Approximate values: calculated results with some random noise added.

The approximate HSE06 with spin–orbit coupling data give the change in electron barrier height (ΔΦB,n) for the P impurity occupying Si site 10 in the amorphous Ni0.50Si0.50 contact film on Si (sample 3, neighbouring atoms: 7 Ni and 2 Si) as about -0.18 eV.
The predicted change in electron barrier height (ΔΦB,n) for the a-Ti0.50Si0.50/Si contact with Si-site In in the film (wide sample #6, site #10, neighbors 5 × Ti, 3 × Si), using approximate HSE06 (Ansatz, unrelaxed, spin orbit: False), is 0.00 eV.
Next is sample 3 of Si0.5Ge0.5 contacted by amorphous Ti0.50(Si,Ge)0.50 with the Si atom at site 1 of plane 4 (adjacent to 1 Ge and 3 Si) replaced by Al, where approximate r2SCAN (Ansatz, on VASP's structure) puts the change in electron barrier height (ΔΦB,n) at 0.46 eV.
The predicted change in electron barrier height (ΔΦB,n) for Se substituting for Ge in plane 5 (site 3, 1 Ge and 3 Si neighbors) at the a-Ti0.33(Si,Ge)0.67/Si0.5Ge0.5 interface, sample 4, using approximate r2SCAN (VASP, relaxed), is about -0.32 eV.
The approximate r2SCAN (VASP, relaxed) change in electron barrier height (ΔΦB,n) for the a-Ti0.50Si0.50/Si contact with Si-site Se in the film (wide sample #5, site #6, neighbors 4 × Ti, 2 × Si) is about 0.22 eV.
